Estimates, from a fitted model

# ML-estimated E_g [eV]
FHfN: 3.3
NaNb2.85Ta0.15Te2O12: 3.6
InGaSe3: 2.1
AgAuBr6K2: 1.4
NaEr0.1In0.9O2: 3.9
Cl3Dy3O6W: 3.6
ZnPSe2.9O0.1: 2.5
Cs2LiCa3BiCl12: 4.0
Hf2O7Sr3: 5.6
Cl3FeO9: 3.0
Ag2Cs2Se4Ti: 2.0
Cs2AgTb0.2Gd0.8Br6 (Fm-3m): 3.7
Ga2SeSi: 1.7
Si0.6In0.8Tl0.4Se2: 1.7
Cs2Mn0.9Ni0.1Te2: 2.2
KNbRb2Te4: 1.7
B2GeLi2S6: 3.3
RbNbSe0.8S1.2O7: 3.4
Br7CN4P3: 4.1
Zn0.44Cd2.56P2: 0.79
ClCs3I6S10 (Pnma): 2.2
Br3CrCs2S: 1.9
Mn5.53GaGe0.47O8: 3.4
Mg0.3Hg0.7O (Fm-3m): 2.4